Within ML-r2SCAN+rVV10 shifted to the HSE06 gap, In2GaAs3S9 [No. 14] is found to have a n (E ∥ c, λ = 589 nm) of 2.78.
ScTiCu2O6 [No. 5] was studied in ML-r2SCAN+U, where its energy separation to the next conduction band of the same spin equals 0.22 eV.